Neural-network predictions for known or invented materials (not simulated directly)

Calculations on a Te-on-Cd antisite defect (Te_Cd) in Cd3Ge2Te3Se2 (space group R3m) (optimal growth conditions for forming the defect) with ML-r2SCAN with HSE06 band edges (remark: further charges may be stable) yield a midgap formation energy of 1.31 eV.
With ML-r2SCAN+rVV10 with HSE06 band edges, we obtain for a Pd-for-Cd substitution (Pd_Cd) in cadmium zinc selenide CdZnSe2 (space group I-42d) (optimal growth conditions for forming the defect) (remark: further charges may be stable) a midgap formation energy of 1.24 eV.
With ML-r2SCAN+rVV10 with HSE06 band edges, we obtain for Ag on Cd's site in Cd3Te2Se (space group Cc) (in the growth that favours it most) (remark: further charges may be stable) a midgap formation energy of 0.48 eV.
Calculations on a Na vacancy defect (v_Na) in Na2Ga2Te3Se (space group C2) (optimal growth conditions for forming the defect) with ML-r2SCAN+rVV10 with HSE06 band edges (remark: further charges may be stable) yield a midgap formation energy of 0.17 eV.
With an ML model of the study of a defect (r2SCAN, against HSE06's band edges, with one trapped carrier's self-interaction removed), we obtain for an Au-for-Sr substitution (Au_Sr) in strontium tantalum oxide SrTa6O16 (space group Amm2) (remark: further charges may be stable) a defect formation energy (DFE) with EF at the center of the band gap, under defect-favoring growth conditions of 1.73 eV.
With ML-r2SCAN+rVV10 with HSE06 band edges, we obtain for an interstitial H atom (H_i) in tin(IV) sulfide (space group P-3m1) (optimal growth conditions for forming the defect) (remark: further charges may be stable) a midgap formation energy of 0.63 eV.
With ML-r2SCAN+rVV10 with HSE06 band edges, we obtain for a Cl-on-I antisite defect (Cl_I) in Mg2ICl3 (space group R-3m) (optimal growth conditions for forming the defect) (remark: further charges may be stable) a midgap formation energy of 0.11 eV.
With ML-r2SCAN with HSE06 band edges, we obtain for an O vacancy defect (v_O) in MgMnGeO4 (space group P4_122) (optimal growth conditions for forming the defect) (remark: further charges may be stable) a midgap formation energy of 1.96 eV.
Calculations on a Mn-for-Ge substitution (Mn_Ge) in TlAlGeS3 (space group P2_1/m) (optimal growth conditions for forming the defect) with ML-r2SCAN with HSE06 band edges (remark: further charges may be stable) yield a midgap formation energy of 0.37 eV.
With ML-r2SCAN with HSE06 band edges, we obtain for a Rb vacancy defect (v_Rb) in rubidium strontium oxide Rb2SrO2 (space group Pbcn) (optimal growth conditions for forming the defect) (remark: further charges may be stable) a midgap formation energy of 0.39 eV.
Calculations on a Zr-for-La substitution (Zr_La) in lanthanum magnesium antimonide LaMg3Sb3 (space group R-3) with an ML model of the study of a defect (r2SCAN+rVV10, against HSE06's band edges) (remark: further charges may be stable) yield a defect formation energy (DFE) with EF at the center of the band gap, under defect-favoring growth conditions of 1.03 eV.
With ML-r2SCAN with HSE06 band edges, we obtain for a vanadium-for-Ti substitution in strontium titanium oxide Sr3Ti2O7 (space group I4/mmm) (optimal growth conditions for forming the defect) (remark: further charges may be stable) a midgap formation energy of -0.56 eV.
With ML-r2SCAN with HSE06 band edges, we obtain for a Mg-for-In substitution (Mg_In) in lanthanum indate (space group R-3) (optimal growth conditions for forming the defect) (remark: further charges may be stable) a midgap formation energy of 0.59 eV.
With ML-r2SCAN+rVV10 with HSE06 band edges, we obtain for an interstitial H atom (H_i) in Cd2GeSiAs4 (space group I-4) (optimal growth conditions for forming the defect) (remark: further charges may be stable) a midgap formation energy of 1.50 eV.
With an ML model of the study of a defect (r2SCAN, against HSE06's band edges), we obtain for an Er-for-Ti substitution (Er_Ti) in TiGeO4 (space group Cmmm) (remark: further charges may be stable) a defect formation energy (DFE) with EF at the center of the band gap, under defect-favoring growth conditions of 2.36 eV.
Calculations on interstitial Sr (Sr_i) in strontium yttrium phosphide Sr3Y2P4 (space group C2/c) (optimal growth conditions for forming the defect) with ML-r2SCAN+rVV10 with HSE06 band edges (remark: further charges may be stable) yield a midgap formation energy of 1.38 eV.